Surrogate-model predictions

surrogate r2SCAN+rVV10 run on InSe(0001) [P6₃/mmc] on a trigonal SrMg₂Sb₂(0001) substrate finished: W_sep = 0.32 J/m2
surrogate r2SCAN+rVV10 run on cubic Sr₃SnO(110) on a cubic InSb(110) substrate (remark: this method failed a lab check: work of separation) finished: W_sep = 0.97 J/m2
surrogate r2SCAN+rVV10 run on tetragonal Ti₄O₅(001) on a hexagonal CdS(101̄0) substrate (remark: this method failed a lab check: work of separation) finished: W_sep = 0.99 J/m2
surrogate r2SCAN+rVV10 run on Fm-3m Rh(110) on C2/c GdNbO4(010) (remark: this method failed a lab check: work of separation) finished: W_sep = 1.16 J/m2